Values estimated by a neural network for materials that may not exist:

ScCoF6 [R-3] by ML-r2SCAN+U => average electron effective mass 13.9 m_e
RbCdMnCl5 [#15] by ML-r2SCAN+U+rVV10 => average electron effective mass 0.51 m_e
C18H15NO3 [#2] by ML-HSE06 with spin-orbit coupling where it matters, over all directions => average electron effective mass 6.6 m_e
CdFeInO4 [#74] by ML-r2SCAN+U => average electron effective mass 0.47 m_e
K3NaRu2O8 [#164] by ML-r²SCAN => average electron effective mass 11.7 m_e
CsSi3P2 [#96] by ML-HSE06 with spin-orbit coupling where it matters, over all directions => average electron effective mass 0.62 m_e
Sr2YHg2Cl4F7 [#225] by ML-r²SCAN => average electron effective mass 0.56 m_e
FeCr2O8(BrO2) [#12] by ML-r2SCAN+U+rVV10 => average electron effective mass 6.1 m_e
CaAlPO [#26] by ML-r2SCAN+rVV10 => average electron effective mass 0.46 m_e
La2ZrO5 [#62] by ML-r²SCAN => average electron effective mass 1.20 m_e
La6Pa2Bi10TeO32 [Ia-3] by ML-r²SCAN => average electron effective mass 2.47 m_e
NaTl3Cr2O8 [#164] by ML-r²SCAN => average electron effective mass 2.19 m_e
Na2CuP [#63] by ML-r2SCAN+rVV10 => average electron effective mass 0.29 m_e
C13H24ClNAg [P-1] by ML-r2SCAN+rVV10 => average electron effective mass 4.6 m_e
W7O13 [#1] by ML-r2SCAN+U => average electron effective mass 5.2 m_e
MgIn2GeN4 [#121] by ML-r2SCAN+rVV10 => average electron effective mass 0.155 m_e
CsZnCeS3 [P3] by ML-r2SCAN+rVV10 => average electron effective mass 15.5 m_e
Co2GaAlO6 [#12] by ML-r²SCAN => average electron effective mass 1.64 m_e
Cs3Rb6Na2LiCl12 [#2] by ML-r2SCAN+rVV10 => average electron effective mass 0.45 m_e
C12H8MnN4S2 [#15] by ML-r2SCAN+rVV10 => average electron effective mass 5.0 m_e
MgGaCrO4 [#74] by ML-r²SCAN => average electron effective mass 0.83 m_e
Rb3In(IO3)6 [#44] by ML-r²SCAN => average electron effective mass 1.10 m_e
Cu2ZrS3 [#11] by ML-r2SCAN+rVV10 => average electron effective mass 0.92 m_e
PbMgCdO4 [#91] by ML-HSE06 with spin-orbit coupling where it matters, over all directions => average electron effective mass 0.267 m_e